Estimated by a model fitted to DFT

1. germanium, 1NN complex of interstitial Ni with Be at a site normally held by Ge: ML-predicted HSE06 (remark: shallow levels aren't counted) position of the -1/-2 level above the VBM 0.46 eV
2. 4H-SiC (P63mc), Cd substituting for Si paired with a Ge atom occupying a Si site: estimated HSE06 neutral-state association energy -0.05 eV
3. crystalline InGaZnO4, with Ga and Zn ordered in rows, Ca on the Zn sublattice next to one Li atom in place of a host Zn atom: estimated HSE06 pair binding energy for a Fermi level at mid-gap 0.08 eV
4. β-Ga2O3 (C2/m), La at a site normally held by Ga and an extra Be atom between lattice sites side by side: surrogate HSE06 (remark: shallow levels aren't counted) transition level above valence band (+2/0) 4.04 eV
5. tetragonal SrTiO3 (I4/mcm), complex of Cu substituting for Ti and Sc on the Ti sublattice at nearest-neighbour separation: ML-estimated HSE06 (remark: shallow levels aren't counted) energy of the -2/-3 transition above the valence band top 1.5 eV
6. α-quartz SiO2, C in place of one O atom next to Li in place of one Si atom: ML-HSE06 (remark: shallow levels aren't counted) ε(+1/-1) − E_V 3.87 eV
7. zinc-blende GaAs (F-43m), In_Ga substitution beside substitutional F on the As sublattice: surrogate HSE06 Fermi-level-dependent binding energy at mid-gap 0.46 eV
8. wurtzite GaN, substitutional phosphorus on the nitrogen sublattice beside manganese in place of one gallium atom: ML-predicted HSE06 binding energy associated with Mn_Ga(-1) + P_N(0) → Mn_Ga–P_N(-1) 0.12 eV
9. fluorite CeO2, single B atom replacing Ce and substitutional I on the O site on neighbouring sites: estimated HSE06 (remark: shallow levels aren't counted) ε(+4/+2) − E_V 0.85 eV
10. AlAs, N on As moving with a neighbouring V_As carrying total charge -2, zinc-blende: ML-estimated r2SCAN migration barrier 2.58 eV
11. monoclinic ZrO2, one Cl atom in place of a host O atom immediately neighbouring an interstitial Cr atom: ML-HSE06 stabilization energy of the pair in Cl_O(+1) + Cr_i(+1) → Cl_O–Cr_i(+2) -0.06 eV
12. La2O3, +1 state of P_O–V_O pair, hexagonal: ML-HSE06 migration barrier 0.98 eV
13. BAs (F-43m), +2 state of the Be_B–V_B complex, zinc-blende: surrogate r2SCAN kinetic barrier to long-range diffusion 3.07 eV
14. bixbyite In2O3, La substituting for In paired with Mo replacing an In atom: ML-estimated HSE06 fixed-charge binding energy for La_In(0) + Mo_In(+3) → La_In–Mo_In(+3) 0.2 eV
15. C (Fd-3m), substitutional indium on the carbon sublattice beside gold substituting for carbon: surrogate HSE06 (remark: shallow levels aren't counted) energy of the +1/0 transition above the valence band top 0.62 eV
16. zinc-blende GaP (F-43m), nearest-neighbor pair of a Se_P substitution and substitutional Li on the Ga sublattice: ML-HSE06 energy lowering upon pairing, Li_Ga(-2) + Se_P(+1) → Li_Ga–Se_P(-1) 1.23 eV
17. Si, In interstitial, q = -1, diamond-cubic: surrogate r2SCAN kinetic barrier to long-range diffusion 1.06 eV
18. theta-Al2O3, Cl_O-H_i complex: ML-predicted HSE06 energy gain upon Cl_O(+1) + H_i(-1) → Cl_O–H_i(0) 0.99 eV
19. wurtzite AlN, Mn_Al-H_i complex: surrogate HSE06 complex binding energy with E_F at mid-gap 1.31 eV
20. HfO2 (Pca21), Lu atom at an interstitial site, q = +1, polar orthorhombic: surrogate HSE06 migration barrier 2.31 eV
21. ZrSiO4 (I41/amd), Te migration by the vacancy mechanism, zircon-type, on O's site, paired with a vacancy of O, charge 0: ML-estimated r2SCAN long-range migration barrier 3.89 eV
22. zinc-blende InP, B_In substitutional defect as a nearest neighbour of a single Co interstitial: ML-estimated HSE06 E_B (neutral) 0.22 eV
23. β-Si3N4 (P63/m), P in place of one Si atom paired with a Be atom at an interstitial site: ML-predicted HSE06 (remark: shallow levels aren't counted) transition level for -1/-2 relative to the VBM 4.99 eV
24. cubic BN, As_B-Mo_B pair: ML-predicted HSE06 (remark: shallow levels aren't counted) -1/-2 level, VBM-referenced 5.64 eV
25. HfZrO4 (Pc), La-on-Hf substitution in the first coordination shell of Zn on the Hf sublattice, an ordered alloy: estimated HSE06 (remark: shallow levels aren't counted) charge transition level (+2/+1) below the conduction band minimum 5.2 eV
26. rutile TiO2, complex of an Al_Ti substitution and S on the O site: ML-HSE06 pair binding energy (Al_Ti(-1) + S_O(0) → Al_Ti–S_O(-1)) 0.26 eV
27. molybdenite (MoS2) (P63/mmc), F-on-S substitution paired with a single Hf atom replacing Mo at nearest-neighbour distance: ML-HSE06 (remark: shallow levels aren't counted) ε(0/-1) above the valence band maximum 0.28 eV
28. rhombohedral LaAlO3, C on the Al sublattice and substitutional Sc on the Al site side by side: ML-predicted HSE06 binding energy (positive if they attract) (C_Al(+2) + Sc_Al(0) → C_Al–Sc_Al(+2)) 0.25 eV
29. Sc2O3, Ag_int in the 0 charge state, bixbyite: ML-estimated r2SCAN migration barrier 1.1 eV
30. wurtzite ZnO (P63mc), Ge on Zn's site next to Sc on Zn's site: ML-estimated HSE06 neutral complex dissociation energy 0.14 eV
31. GaSb (F-43m), Cd_Ga bound to a nearest-neighbour Ga vacancy with charge 0, zinc-blende: ML-HSE06 diffusion barrier 1.74 eV
32. cuprite Cu2O, nearest-neighbor pair of a C interstitial and Cl in place of one O atom: ML-HSE06 (remark: shallow levels aren't counted) E_C − ε(+1/0) 1.09 eV